# Surrogate-model predictions for possibly hypothetical materials (not first-principles results)

At the ML-r²SCAN+rVV10 level, BaSr3Ga8Bi4 (P4/mmm) shows a bulk modulus of 39.6 GPa.

According to ML-r²SCAN+rVV10, Nb$_{16}$Sn$_{5}$Bi$_{2}$B$_{2}$Au$_{12}$ (P2$_{1}$/c) has a bulk modulus of 127 GPa.

According to ML-r2SCAN, Mn$_{2}$Fe$_{3}$Ga (P1) has a bulk modulus of 125 GPa.

At the ML-r2SCAN level, Ca$_{5}$Ga$_{4}$ (Pnma) shows a bulk modulus of 35.5 GPa.

According to ML-r²SCAN+rVV10, Sn(TeO3)2 (P21/c) has a bulk modulus of 35.4 GPa.

According to ML-r2SCAN, Pd$_{3}$In (I4/mmm) has a bulk modulus of 161 GPa.

According to ML-r2SCAN, Y$_{5}$Ti$_{28}$Al$_{21}$SbTe$_{11}$ (R3m) has a bulk modulus of 96 GPa.

According to ML-r2SCAN, AlPd2Sn (Fm-3m) has a bulk modulus of 143 GPa.

At the ML-r²SCAN+rVV10 level, ReO$_{3}$Cl (P2$_{1}$/c) shows a bulk modulus of 15.3 GPa.

According to ML-r2SCAN, Pu$_{11}$V$_{9}$S$_{19}$ (P312) has a bulk modulus of 84 GPa.

At the ML-r2SCAN level, SrMg$_{2}$PtGe (I4mm) shows a bulk modulus of 63 GPa.

At the ML-r²SCAN+rVV10 level, Ba$_{5}$PS$_{3}$ (P2/m) shows a bulk modulus of 32.8 GPa.

According to ML-r2SCAN, Ba6Mg3Ag3RuRh3 (P-6) has a bulk modulus of 35.3 GPa.

According to ML-r²SCAN+U, Ba$_{4}$Sr$_{2}$O$_{7}$ (Cmce) has a bulk modulus of 72 GPa.

At the ML-r²SCAN+rVV10 level, Sr$_{2}$MgS$_{3}$ (Pnma) shows a bulk modulus of 51.5 GPa.

According to ML-r2SCAN, Ba$_{4}$Rh$_{6}$O$_{19}$ (I23) has a bulk modulus of 98 GPa.

At the ML-r2SCAN level, Eu7Au4S19 (C2/m) shows a bulk modulus of 50.9 GPa.

According to ML-r2SCAN, Cs2KRhH6 (Fm-3m) has a bulk modulus of 21.6 GPa.

According to ML-r2SCAN, InAl$_{2}$BO$_{6}$ (Pnma) has a bulk modulus of 216 GPa.

At the ML-r2SCAN level, Mn$_{7}$As$_{8}$CrC$_{16}$ (P$\bar{1}$) shows a bulk modulus of 92 GPa.

At the ML-r²SCAN+D4 level, Li$_{2}$BeCl$_{4}$ (I$\bar{4}$2m) shows a bulk modulus of 18.1 GPa.

At the ML-r²SCAN+U level, KWO$_{4}$ (P2$_{1}$/c) shows a bulk modulus of 37.4 GPa.

According to ML-r2SCAN, Ca$_{3}$V$_{6}$Ga$_{9}$Fe$_{2}$NiO$_{30}$ (I4mm) has a bulk modulus of 187 GPa.

According to ML-r²SCAN+rVV10, GdTi$_{4}$C$_{2}$I$_{2}$Cl$_{4}$ (R$\bar{3}$m) has a bulk modulus of 39.7 GPa.